According to ML-r2SCAN with HSE06 band edges, Mo on Ta's site in InTaO4 (P2/c) (remark: further charges may be stable) has a (0/−1) charge transition level above the VBM of 4.19 eV.
According to ML-r2SCAN+rVV10 with HSE06 band edges, an indium monosulfide (010)/CaMg2As2(0001) heterostructure has a hole barrier from the film into the substrate of -0.95 eV.
At the ML-r2SCAN+rVV10 level, Ag2ZnSiSeS3(111) (Cm, #8) shows a surface energy of 0.56 J m-2.
At the ML-DFT-r2SCAN level, a dilute Ir impurity in Zr (P6/mmm, #191) shows an enthalpy of solution from the pure element of -0.76 eV.
According to ML-DFT-r2SCAN, CaAcHg2 (Fm-3m, #225) has a shear modulus μ of 19.0 GPa.
At the ML-r2SCAN+rVV10 with HSE06 band edges level, a tungsten trioxide (001)/RbLuO2(0001) heterostructure shows a hole barrier from the film into the substrate of -1.64 eV.
At the ML-DFT-r2SCAN level, Cs2Ba4AuZn4Ge4Si25 (I-4, #82) shows a bulk modulus K of 71 GPa.
At the ML-r2SCAN+rVV10 level, a dilute Si impurity in P (Cmce, #64) shows an enthalpy of solution from the pure element of 0.72 eV.